At the ML-r2SCAN level, Pd at infinite dilution in arsenic (As) [I4$_{1}$/amd, #141] shows a dissolution energy from the elemental solute of -0.40 eV.
According to ML-HSE06 with spin–orbit coupling, a Cd$_{0.5}$Mg$_{0.5}$S$_{0.6875}$Te$_{0.3125}$/MgS$_{0.25}$Se$_{0.4375}$Te$_{0.3125}$ heterostructure on a (110) InP substrate (remark: this method failed a lab check) has a band offset CBM(MgS$_{0.25}$Se$_{0.4375}$Te$_{0.3125}$) − CBM(Cd$_{0.5}$Mg$_{0.5}$S$_{0.6875}$Te$_{0.3125}$) of 0.67 eV.
According to an ML model of a dielectric-dependent hybrid with spin–orbit coupling, SrTiO3/Sr0.5Ca0.5Hf0.25Sn0.75O3 on LaScO3(001) (remark: this method failed a lab check) has a band offset VBM(SrTiO$_{3}$) − VBM(Sr$_{0.5}$Ca$_{0.5}$Hf$_{0.25}$Sn$_{0.75}$O$_{3}$) of 1.07 eV.
According to ML-r2SCAN, RbZrBe2SiN6 [Cm] has a m$_{h}$* of 1.88 mₑ.
At the ML-DD-r2SCANH with spin-orbit coupling level, Zr$_{3}$Ti$_{2}$Pd$_{3}$O$_{16}$ [R3m, #160] shows a predicted energy band gap of 2.91 eV.
At the ML-r2SCAN level, CrZnAl$_{2}$ [P4/mmm, #123] shows an ω$_{p}$ of 5.09 eV.
According to ML-HSE06, the KBaScPoO$_{6}$ (10$\bar{1}$4) surface [R$\bar{3}$m, #166] (from the bulk band edges) has an ionisation energy of 6.66 eV.
At the ML-r2SCAN+rVV10 level, the Be(0001)–Ti-terminated Ti$_{3}$SiC$_{2}$(0001) (312 MAX type) interface (remark: this method failed a lab check) shows a work of separation W$_{sep}$ of 4.42 J m⁻².
According to ML-r2SCAN, TiAsPtAl [Pmmm, #47] has a formation enthalpy of -0.77 eV atom⁻¹.
At the ML-r2SCAN level, Mg$_{2}$ZrCoSi$_{4}$ [I4$_{1}$/amd, #141] shows an incompressibility of 109 GPa.
At the ML-r2SCAN+D3 level, gallium-arsenic-tellurium-selenium glass (17 at.% Ga, 3 at.% As, 72 at.% Te and 8 at.% Se) (remark: a learned potential made the glass) shows a predicted E$_{gap}$ (excl. tail states) of 0.95 eV.
According to ML-r2SCAN, amorphous Si77C23 at 2.184 g/cm³ (remark: a learned potential made the glass) has a static relative permittivity ε$_{r}$ of 16.6.
According to ML-r2SCAN+rVV10, the CdIn$_{2}$SnAs$_{4}$ (100) surface [I$\bar{4}$2m, #121] (from the bulk band edges) has an ionisation energy of 5.02 eV.
According to ML-r2SCAN+rVV10, the (0001) surface of MnCdBr4 [R-3m] has an E$_{surf}$ of 0.10 J m⁻².
According to ML-r2SCAN, SiO$_{2}$/HfO$_{2}$ (amorphous, oxide dipole layer with Nb/Ac = 75/25) (remark: a learned potential made the glass; this method failed a lab check; the HfO2 is largely crystalline) has a shift in threshold voltage of -0.288 V.
According to ML-r2SCAN+rVV10, Si$_{29.6}$Y$_{11.5}$O$_{24.2}$N$_{34.8}$ glass (remark: a learned potential made the glass) has a ΔE$_{form}$ of -2.07 eV atom⁻¹.
According to ML-r2SCAN, La$_{8}$Mg$_{2}$Zn$_{14}$Ag$_{7}$Pd [R$\bar{3}$m, #166] has a predicted energy band gap of 0.00 eV.
At the ML-r2SCAN level, Hf4MnFe3 [P4/mmm] shows an electron-phonon resistivity at 300 K of 18.6 uOhm cm.
At the ML-r2SCAN+rVV10 level, Hf$_{2}$Nb$_{2}$Te$_{4}$AuS$_{4}$ [R$\bar{3}$m, #166] shows an incompressibility of 41.6 GPa.
At the ML-HSE06 with spin–orbit coupling level, an In$_{0.5}$Al$_{0.125}$Ga$_{0.375}$As/In$_{0.3125}$Al$_{0.6875}$As$_{0.875}$P$_{0.125}$ heterostructure on a (001) AlAs$_{0.55}$Sb$_{0.45}$ substrate (remark: this method failed a lab check) shows a band offset CBM(In$_{0.3125}$Al$_{0.6875}$As$_{0.875}$P$_{0.125}$) − CBM(In$_{0.5}$Al$_{0.125}$Ga$_{0.375}$As) of 0.69 eV.
According to ML-HSE06, Sr$_{6}$NiNb$_{2}$O$_{12}$ [C2/m, #12] has a predicted energy band gap of 3.97 eV.
At the ML-r2SCAN level, Sc$_{2}$CF$_{2}$ [P$\bar{3}$m1, #164] shows a static dielectric constant of 27.5.
According to ML-r2SCAN, Pt at infinite dilution in alpha-chromium metal has a dissolution energy from the elemental solute of -0.20 eV.
At the ML-r2SCAN+rVV10 level, the MgTiN$_{2}$ (101) surface [P2$_{1}$, #4] shows an E$_{surf}$ of 1.75 J m⁻².